# A fitted model's guesses

At the ML-r2SCAN+rVV10 level, the (001) surface of CoV3S8 (C2/c) shows a WF of 5.99 eV.
At the ML-r²SCAN level, the BaPdAs (10-12) surface (P63/mmc, No. 194) shows a WF of 3.35 eV.
At the ML-r²SCAN level, the Y8CoGa3 (20-21) surface (P63mc, No. 186) shows a WF of 3.18 eV.
At the ML-r²SCAN level, the (100) surface of Ni4In3Ga2 (C2/m) shows a WF of 4.27 eV.
According to ML-r²SCAN, the Y10Ni2Ge6P3Pt17 (5 3 0) surface (Cmc21, No. 36) has a WF of 3.98 eV.
At the ML-r²SCAN level, the Ru5N2 (3 1 1) surface (C2/c, No. 15) shows a WF of 4.85 eV.
According to ML-r²SCAN, the (121) surface of Rh3Zn2As2 (Immm) has a WF of 4.69 eV.
According to ML-r²SCAN, the (110) surface of MgZr2Fe (P4/mmm) has a WF of 3.86 eV.